Surrogate-model predictions

crystal; method; remark; work of separation [J/m²]
Ni3Sn4 (20-1) [C2/m] on Nb5Se4 (100) [I4/m]; estimated r²SCAN+rVV10; -; 0.81
HoS (100) [Fm-3m] on Ti5Se4 (110) [I4/m]; estimated r²SCAN+rVV10; -; 1.01
NiSi (001) [Pnma] on LaCu2 (10-11) [P6/mmm]; estimated r²SCAN+rVV10; -; 3
VNi3 (112) [I4/mmm] on Zr (10-10) [P63/mmc]; estimated r²SCAN+rVV10; -; 4.5
Cu6Sn5 (001) [C2/c] on ZnAl2Se4 (100) [I-4]; estimated r²SCAN+rVV10; this method failed a lab check: work of separation; 0.46
Zn (0001) [P63/mmc] on Sr2Ta2O7 (010) [Cmcm]; estimated r²SCAN+rVV10; this method failed a lab check: work of separation; 0.52
Mg (0001) [P63/mmc] on LaZn5 (10-10) [P6/mmm]; estimated r²SCAN+rVV10; -; 1.8
Pd2Si (10−11)–Pd (111) interface; estimated r²SCAN+rVV10; this method has passed no lab check, and failed one on pairs that react; 3.29
SrZn2P2 (0001) [P-3m1] on K2O (111) [Fm-3m]; estimated r²SCAN+rVV10; -; 0.37
Bi2Se3 (0001) [R-3m] on Cs2PbCl6 (111) [Fm-3m]; estimated r²SCAN+rVV10; -; 0.2
Mg(0001) on TiSi2(001) (C49 structure); estimated r²SCAN+rVV10; this method has passed no lab check, and failed one on pairs that react; 1.79
TaRu (110) [P4/mmm] on AlInN2 (110) [Pmc21] [wurtzite (10-10)]; estimated r²SCAN+rVV10; this method failed a lab check: work of separation; 3.14
Ni2Si (001) [Pnma] on LaOF (100) [P4/nmm]; estimated r²SCAN+rVV10; this method failed a lab check: work of separation; 1.05
TaB2 (10-12) [P6/mmm] on Nb5Se4 (110) [I4/m]; estimated r²SCAN+rVV10; -; 2.05
K2PdCl4 (100) [P4/mmm] on CuInSe2 (101) [I-42d]; estimated r²SCAN+rVV10; -; 0.21
CuTe (001) [Pmmn] on Pt2Ge (11-21) [P-62m]; estimated r²SCAN+rVV10; -; 0.83
Ru2B3 (10-11) [P63/mmc] on TiB2 (0001) [P6/mmm]; estimated r²SCAN+rVV10; -; 6.04
VB2 (10-12) [P6/mmm] on TbAs (100) [Fm-3m]; estimated r²SCAN+rVV10; -; 2.52
TiB2 (10-11) [P6/mmm] on BaSnO3 (110) [Pm-3m]; estimated r²SCAN+rVV10; this method failed a lab check: work of separation; 2.89
R-3m RbLaO2(10-14) on F-43m BN(110); estimated r²SCAN+rVV10; -; 0.73
Rh2P (100) [Fm-3m] on Cr (100) [Im-3m]; estimated r²SCAN+rVV10; -; 4.96
P63/mmc Hf(10-10) on P-1 Te3SeO8(001); estimated r²SCAN+rVV10; this method failed a lab check: work of separation; 4.25
Tl (0001) [P63/mmc] on Ca2Ge (001) [Pnma]; estimated r²SCAN+rVV10; this method failed a lab check: work of separation; 0.95
Ti3AlN (110) [Pm-3m] on LiRhO2 (10-14) [R-3m]; estimated r²SCAN+rVV10; this method failed a lab check: work of separation; 4.7